Neural-network predictions (not calculations)

Calculations on monoclinic Al2B [C2/m] with ML-r2SCAN meta-GGA yield a shear modulus G of 74 GPa.
With ML-r2SCAN+rVV10, we obtain for glassy Se36S36Ga17Ge11 (remark: a learned potential made the glass) an elastic modulus (E) of 20.7 GPa.
Calculations on the InAs–Cd0.875Mg0.125S0.8125Te0.1875 heterointerface, coherently strained to (001)-oriented InP with ML-HSE06 with spin–orbit coupling (remark: this method failed a lab check) yield a valence-band edge of InAs above that of Cd0.875Mg0.125S0.8125Te0.1875 of 0.99 eV.
Calculations on trigonal CsTh2As3 [P-3m1] with ML-G0W0 with spin-orbit coupling yield a predicted band-gap energy of 1.27 eV.
Calculations on trigonal Ge2H3Br [P-3m1] with ML-r2SCAN meta-GGA (remark: without LO-TO splitting) yield a highest Γ-point phonon frequency of 2107 1/cm.
With ML-r2SCAN+rVV10 with HSE06 band edges, we obtain for cubic SrN2O6(110) grown on tetragonal Ca3BN3(110) a valence-band edge of SrN2O6 above that of Ca3BN3 of -5.12 eV.
With ML-r2SCAN meta-GGA, we obtain for a neutral N vacancy in Ni3N [P6322] (N-rich) a defect formation enthalpy ΔHf of 0.59 eV.
With ML-r2SCAN+rVV10, we obtain for R-3m BaGeF6(01-12) on F-43m ZnS(110) (remark: this method failed a lab check) an ideal work of separation (W_sep) of 0.37 J/m2.
Calculations on the In0.6875Ga0.3125As0.5625P0.4375–In0.125Al0.25Ga0.625P heterointerface, coherently strained to (001)-oriented In0.25Al0.75P with ML-HSE06 with spin–orbit coupling (remark: this method failed a lab check) yield a conduction-band edge of In0.125Al0.25Ga0.625P above that of In0.6875Ga0.3125As0.5625P0.4375 of 0.38 eV.
With an ML model of a dielectric-dependent hybrid with spin–orbit coupling, we obtain for the β-(Al0.625Ga0.375)2O3–β-Al0.5In0.5GaO3 heterointerface, coherently strained to (010)-oriented β-Al1.25In0.5Ga0.25O3 (remark: this method failed a lab check) a valence-band edge of β-Al1.25Ga0.75O3 above that of β-Al0.5In0.5GaO3 of -0.27 eV.
Calculations on cubic InCaTaSn [F-43m] with ML-r2SCAN meta-GGA yield a predicted band-gap energy of 0.00 eV.
With ML-r2SCAN+rVV10, we obtain for glassy HfO2-K2O-La2O3 (molar ratio 58.2:27:14.9) (remark: a learned potential made the glass) an elastic modulus (E) of 64 GPa.